About these data: all values are estimated by a machine-learned model of the named method and are neither calculated nor measured. Some random noise has been added.

We report the estimated HSE06 pair binding energy for the Fe interstitial taken up by a vacancy on the Zn sublattice in InGaZnO4 (remark: all defects neutral) as 5.91 eV.
The table lists the estimated HSE06 pair binding energy for a pair of adjacent defects in wurtzite GaN comprising substitutional Na on the Ga site and the Ta interstitial (remark: all defects neutral) as 6.0 eV.
Estimated HSE06 | a single Fe interstitial adjacent to an empty Ge lattice site in quartz-type GeO2 (remark: all defects neutral) | defect-pair binding energy | about 10.1 eV
This section concerns the first-neighbour pair formed by substitutional Sb on the As site and Ru substituting for B in zinc-blende BAs, whose neutral-pair binding energy (positive when the pair is more stable than its separate neutral parts) in estimated HSE06 is 0.3 eV.
In the case of B at an interstitial site with Mg at a site normally held by Y as its nearest neighbour in bixbyite Y2O3, the neutral binding energy (referenced to the two isolated neutral defects, positive if pairing is favoured) from estimated HSE06 is 5.7 eV.
For a vacancy left by a missing La atom paired with an interstitial Hf atom at nearest-neighbour distance in hexagonal La2O3, estimated HSE06 gives the neutral-pair binding energy as about 8.8 eV.
At the estimated HSE06 level, the pair binding energy (neutral charge states, negative if unbound) for a complex of Pd on the N sublattice and the Li_i defect at nearest-neighbour separation in Si2N2O is about 4.06 eV.
Based on estimated HSE06, the pair dissociation energy (energy needed to split the neutral pair into isolated neutral defects) for the Sc_i defect as a nearest neighbour of a single Zn interstitial in rutile TiO2 is estimated at about -0.7 eV.
Applied to a single O vacancy paired with one O atom in an interstitial position at nearest-neighbour distance in rutile GeO2 (remark: all defects neutral), estimated HSE06 gives the pairwise binding energy as 7.3 eV.
Going by estimated HSE06, the pairing energy (isolated neutral defects minus neutral pair, positive if bound) for the first-neighbour pair formed by the C_F substitutional defect and H on the F sublattice in fluorite CaF2 should be 1.6 eV.
Question: For a single H atom replacing O and Pt substituting for Si in adjacent positions in the ZrSiO4 (I41/amd) lattice (remark: all defects neutral), what is the defect-pair binding energy in estimated HSE06? Answer: 2.2 eV.
If you need the binding energy for bulk 2H-MoS2 with Si on the S sublattice sitting right next to Be at a site normally held by Mo (remark: all defects neutral), estimated HSE06 gives about 1.7 eV.
Method: estimated HSE06; property: complex binding energy (sum of the two neutral formation energies minus that of the neutral pair); structure: the first-neighbour pair formed by the P-on-Se substitution and substitutional Te on the Se site in monolayer WSe2; value: 0.3 eV.
The defect-pair binding energy (all species neutral, positive for attraction) obtained with estimated HSE06 for an extra Mn atom between lattice sites directly beside interstitial B in polar orthorhombic HfO2 is about 0.4 eV.
The short answer is that the estimated HSE06 binding energy for a defect pair in ZrO2 (P21/c) with the O vacancy next to the As_Zr substitutional defect (remark: all defects neutral) is 1.7 eV.
The short answer is that the estimated HSE06 binding energy (neutral pair relative to its separate neutral parts, positive if bound) for an interstitial Sc atom next to interstitial Cu in LaAlO3 (R-3c) is 0.5 eV.
For reference, the estimated HSE06 complex binding energy (sum of the two neutral formation energies minus that of the neutral pair) for a single Al interstitial immediately neighbouring the Au interstitial in In0.5Ga0.5As, with In and Ga in alternate (001) planes (the real alloy is mostly random) is about 1.0 eV.
